A fitted model's guesses for possibly hypothetical materials (not simulated directly)

| compound | symmetry | method | ε″ (interband, 1.5 eV) |
|---|---|---|---|
| tetragonal Fe₂CoAgC | P4/mmm | ML-r²SCAN | 19.3 |